Values estimated by a neural network for materials that may not exist (not simulated directly):

When Ca3ScB10WN4 (P3m1, trigonal) is calculated with ML-DFT-PBEsol, the shear modulus is 156 GPa.
We ran ML-DFT-r2SCAN on K2SiMo3O12 (P212121, orthorhombic) and found that its shear modulus is 19.1 GPa.
We ran ML-DFT-r2SCAN on Hf3Cu2TePt14S16 (Pmmn) and found that its shear modulus is 37.0 GPa.
We ran ML-DFT-r2SCAN on Ag2ZnGaS4 (I-4) and found that its shear modulus is 15.1 GPa.
We ran ML-r2SCAN+rVV10 on Sc4TeS2 (R-3m, rhombohedral) and found that its shear modulus is 44.6 GPa.
We ran ML-r2SCAN+rVV10 on YLuGeAs (R3m, rhombohedral) and found that its shear modulus is 41.3 GPa.
When GaMnY (P21/m, monoclinic) is calculated with ML-DFT-r2SCAN, the shear modulus is 48.7 GPa.
When Au3PdCo32 (P4/nmm, tetragonal) is calculated with ML-DFT-r2SCAN, the shear modulus is 72 GPa.
We ran ML-DFT-r2SCAN on Pt4TiHf3 (Pmm2, orthorhombic) and found that its shear modulus is 55 GPa.
We ran ML-r2SCAN+rVV10 on Pb2La5Sb (Pbam, orthorhombic) and found that its shear modulus is 26.1 GPa.
We ran ML-DFT-r2SCAN on Ir4La3As4O2 (I4/mmm, tetragonal) and found that its shear modulus is 54 GPa.
When ScB2N (R-3m, rhombohedral) is calculated with ML-DFT-r2SCAN, the shear modulus is 191 GPa.
We ran ML-r2SCAN+rVV10 on Eu4P2O (Pbam, orthorhombic) and found that its shear modulus is 30.5 GPa.
When ZnNiYSr (R3m, rhombohedral) is calculated with ML-r2SCAN+rVV10, the shear modulus is 12.1 GPa.
When Ag2IrCa3 (Cmmm, orthorhombic) is calculated with ML-DFT-r2SCAN, the shear modulus is 22.6 GPa.
When Ca2B12Sb3Mo5C (P4/mmm) is calculated with ML-DFT-r2SCAN, the shear modulus is 80 GPa.